ML estimates for materials that may not exist (not calculations)

When Gd2Ge2O7 in P41212 is calculated with ML-r2SCAN, over all directions, the conduction-band effective mass is 0.5 mₑ.
When Pa2CoBa3O9 in P63/mmc is calculated with ML-r2SCAN+U, the conduction-band effective mass is 17 mₑ.
We ran ML-r2SCAN+rVV10 on C12H14ClN5O4 in P-1 and found that its conduction-band effective mass is 8 mₑ.
When C13H22SSi2 in P-1 is calculated with ML-r2SCAN+rVV10, the conduction-band effective mass is 5 mₑ.
We ran ML-r2SCAN+U on CaNi2O3(O2) in Pmmn and found that its conduction-band effective mass is 1.6 mₑ.
When Al3MgNOF12 in Pmm2 is calculated with ML-r2SCAN+rVV10, the conduction-band effective mass is 16 mₑ.
We ran ML-r2SCAN on LaMnKS3 in Cmcm and found that its conduction-band effective mass is 3 mₑ.
When In2Sr2Ba2IClO6 in P4/nmm is calculated with ML-r2SCAN+rVV10, the conduction-band effective mass is 0.3 mₑ.
We ran ML-r2SCAN on Na8Be3SeN4 in P21/m and found that its conduction-band effective mass is 0.3 mₑ.
When AlTl3H3Br3 in Cmc21 is calculated with ML-r2SCAN+rVV10, the conduction-band effective mass is 0.6 mₑ.
We ran ML-r2SCAN on RuNdBa2O6 in Fm-3m and found that its conduction-band effective mass is 0.8 mₑ.
When Ni3TiSn2As6O24 in R3 is calculated with ML-r2SCAN+U, the conduction-band effective mass is 0.9 mₑ.
We ran ML-r2SCAN+rVV10 on TiBiSrO3F3 in P21/m and found that its conduction-band effective mass is 2.5 mₑ.
We ran ML-r2SCAN+rVV10 on LiGeSi3As4 in Cc and found that its conduction-band effective mass is 0.5 mₑ.
We ran ML-r2SCAN+rVV10 on Hf(SeO4)2·4H2O in Fddd and found that its conduction-band effective mass is 0.8 mₑ.
We ran ML-r2SCAN on In31NbP32 in P-43m and found that its conduction-band effective mass is 0.11 mₑ.
We ran ML-r2SCAN+rVV10 on MgYCsS3 in Cmcm and found that its conduction-band effective mass is 0.7 mₑ.
When Mg12SbTe10I in C2/c is calculated with ML-r2SCAN+rVV10, the conduction-band effective mass is 0.3 mₑ.
When In2ScN3 in Pnma is calculated with ML-HSE06 with spin-orbit coupling where it matters, over all directions, the conduction-band effective mass is 0.22 mₑ.
When CaMoO4 in P2/c is calculated with ML-r2SCAN, the conduction-band effective mass is 3 mₑ.
When Ca5Bi2O11 in C2/c is calculated with ML-r2SCAN, the conduction-band effective mass is 0.8 mₑ.
When Cu6Cd3TaRb3Te3Se7 in Cmme is calculated with ML-r2SCAN+rVV10, the conduction-band effective mass is 0.5 mₑ.
When InSr2PO6 in P21 is calculated with ML-r2SCAN, the conduction-band effective mass is 0.5 mₑ.
When K5AgO2I2 in Cmmm is calculated with ML-r2SCAN+rVV10, the conduction-band effective mass is 0.6 mₑ.
When Al10BeZn6GeO24 in C2 is calculated with ML-r2SCAN, the conduction-band effective mass is 0.4 mₑ.
We ran ML-r2SCAN on CdRaSb2O7 in P-1 and found that its conduction-band effective mass is 0.3 mₑ.
When V2CrRbO7 in P21/c is calculated with ML-r2SCAN+U+rVV10, the conduction-band effective mass is 6 mₑ.
When ordered BaSe0.2S0.8 in Immm is calculated with ML-r2SCAN+rVV10, without spin-orbit coupling, over all directions, the conduction-band effective mass is 0.4 mₑ.
When CuK2AsS4 in P21/m is calculated with ML-r2SCAN, the conduction-band effective mass is 0.8 mₑ.
We ran ML-r2SCAN on Nb3K3Si2O13 in P-62c and found that its conduction-band effective mass is 1.1 mₑ.
When Ba4V3SbIr3PtO24 in Cc is calculated with ML-r2SCAN, the conduction-band effective mass is 11 mₑ.
When Mg3ZnTe4 in I-42m is calculated with ML-r2SCAN, the conduction-band effective mass is 0.20 mₑ.